# Surrogate-model predictions for known or invented materials (not calculations)

At the ML-r2SCAN level, Y3In5O12 in R-3 (temperature: 300) shows an average lattice thermal conductivity κ_L at 300 K without isotope scattering (Boltzmann transport equation, r2SCAN) of 7.8 W/(m K). According to ML-r2SCAN, Ca₂S₈Zr₃ in C2/m (at 300 K) has a lattice thermal conductivity κ_l in the absence of isotopic disorder of 3.4 W/(m K). At the ML-r2SCAN+rVV10 level, C₆H₄Ag₂AsNO₆ in P2₁ (temperature: 300) shows an average lattice thermal conductivity κ_L at 300 K without isotope scattering (Boltzmann transport equation, r2SCAN) of 0.81 W/(m K). At the ML-r2SCAN+rVV10 level, Be₂HgSe₄Zn in Pmn2₁ shows an average lattice thermal conductivity κ_L at 300 K without isotope scattering (Boltzmann transport equation, r2SCAN) of 3.9 W/(m K). According to ML-r2SCAN+rVV10, AsB₂P in Pmc2₁ (at 300 K) has a lattice thermal conductivity κ_l in the absence of isotopic disorder of 261 W/(m K). At the ML-r2SCAN level, B₂O₆SiSr in R3̄c (at 300 K) shows a lattice thermal conductivity κ_l in the absence of isotopic disorder of 9.2 W/(m K). At the ML-r2SCAN+rVV10 level, FrRbSn2Sb2 in P-1 (temperature: 300) shows an average lattice thermal conductivity κ_L at 300 K without isotope scattering (Boltzmann transport equation, r2SCAN) of 0.44 W/(m K). At the ML-r2SCAN level, As₂Er₂O₇P₂Rb₂S₇ in P2₁/c (at 300 K) shows a lattice thermal conductivity κ_l in the absence of isotopic disorder of 0.55 W/(m K). According to ML-r2SCAN+rVV10, Li₂Se₄SnU in P2/m has an average lattice thermal conductivity κ_L at 300 K without isotope scattering (Boltzmann transport equation, r2SCAN) of 1.24 W/(m K). According to ML-r2SCAN, Li3Nd3U2O12 in Ia-3d (temperature: 300) has an average lattice thermal conductivity κ_L at 300 K without isotope scattering (Boltzmann transport equation, r2SCAN) of 4.2 W/(m K). At the ML-r2SCAN level, As₂CsK₃O₅ in Cm (at 300 K) shows a lattice thermal conductivity κ_l in the absence of isotopic disorder of 0.78 W/(m K). At the ML-r2SCAN level, Gd₂Ge₂O₇ in P2₁/m shows an average lattice thermal conductivity κ_L at 300 K without isotope scattering (Boltzmann transport equation, r2SCAN) of 3.8 W/(m K). At the ML-r2SCAN level, Bi₄Cs₂Se₇ in P2₁/m (at 300 K) shows a lattice thermal conductivity κ_l in the absence of isotopic disorder of 0.55 W/(m K). According to ML-r2SCAN, OS₃Sr₄ in Pmn2₁ (at 300 K) has a lattice thermal conductivity κ_l in the absence of isotopic disorder of 3.03 W/(m K). At the ML-r2SCAN level, BCLi in P6₃/mmc shows an average lattice thermal conductivity κ_L at 300 K without isotope scattering (Boltzmann transport equation, r2SCAN) of 114 W/(m K). At the ML-r2SCAN+rVV10 level, CdNa₄P₂ in R3̄m (temperature: 300) shows an average lattice thermal conductivity κ_L at 300 K without isotope scattering (Boltzmann transport equation, r2SCAN) of 2.30 W/(m K). According to ML-r2SCAN+rVV10, Ca₁₆S₁₂SeTe₃ in P312 (at 300 K) has a lattice thermal conductivity κ_l in the absence of isotopic disorder of 4.6 W/(m K). According to ML-r2SCAN+rVV10, As₂Ba₄Se in Fd3̄m (at 300 K) has a lattice thermal conductivity κ_l in the absence of isotopic disorder of 1.78 W/(m K). At the ML-r2SCAN level, Gd2(CN2)3 in R-3c (temperature: 300) shows an average lattice thermal conductivity κ_L at 300 K without isotope scattering (Boltzmann transport equation, r2SCAN) of 2.25 W/(m K). At the ML-r2SCAN level, Nb₃O₆Y in Cm shows an average lattice thermal conductivity κ_L at 300 K without isotope scattering (Boltzmann transport equation, r2SCAN) of 13.2 W/(m K). According to ML-r2SCAN, Ba₃F₂₇Pb₃ScSr₆ in Fdd2 (at 300 K) has a lattice thermal conductivity κ_l in the absence of isotopic disorder of 0.95 W/(m K). At the ML-r2SCAN+U level, Ruddlesden–Popper K₂La₂O₁₀Ti₃ (at 300 K) shows a lattice thermal conductivity κ_l in the absence of isotopic disorder of 3.5 W/(m K). At the ML-r2SCAN level, Ba₂P₃ in P2₁/c (at 300 K) shows a lattice thermal conductivity κ_l in the absence of isotopic disorder of 1.17 W/(m K). At the ML-r2SCAN level, La2SnTe2Se3 in Pnma (at 300 K) shows a lattice thermal conductivity κ_l in the absence of isotopic disorder of 0.93 W/(m K).